{"formula": "NdLiRb2Cl6", "sg": "Fm-3m", "xc": "ML-hybrid DFT (HSE06)", "remark": "4f levels left out", "predicted VBM–CBM gap [eV]": 6.15}